Surrogate-model predictions

ML-r2SCAN predicts that the +2 state of mobile interstitial Te in HfO2 (space group P21/c) (monoclinic) has a kinetic barrier to long-range diffusion of 2.59 eV. ML-r2SCAN gives migration of interstitial Fe in SiO2 (space group P3221) (α-quartz, charge 0) a diffusion barrier of 0.29 eV. ML-r2SCAN gives diffusing Sc interstitials with charge +3 in rutile TiO2 a long-range migration barrier of 0.84 eV. ML-estimated r2SCAN predicts that beryllium hopping via vacancies in CaF2 (space group Fm-3m) (fluorite-type, on Ca's site, paired with a vacancy of Ca, charge -2) has a migration barrier of 1.34 eV. ML-predicted r2SCAN predicts that the 0 state of C-site S with an adjacent C vacancy in 3C-SiC has a migration barrier of 4.38 eV. surrogate r2SCAN gives the Ta interstitial, q = +4 in zinc-blende BAs a kinetic barrier to long-range diffusion of 2.44 eV. estimated HSE06 predicts that diffusing Si interstitials, q = -2 in GaSb (zinc-blende) has a migration energy of 1.02 eV. ML-predicted r2SCAN gives migration of interstitial As in ZnTe (space group F-43m) (zinc-blende, charge +3) an activation energy for migration of 0.99 eV. ML-estimated HSE06 predicts that W in interstitial configuration carrying total charge +1 in diamond has a kinetic barrier to long-range diffusion of 2.99 eV. ML-predicted r2SCAN predicts that P_i(+1) in Ge (space group Fd-3m) (diamond-cubic) has a long-range migration barrier of 0.56 eV. ML-estimated HSE06 predicts that the -1 state of interstitially diffusing Br in Y3Al5O12 (space group Ia-3d) (garnet) has a migration barrier of 1.02 eV. ML-estimated HSE06 predicts that the In interstitial [+1] in SrTiO3 (space group I4/mcm) (tetragonal) has a migration barrier of 1.02 eV.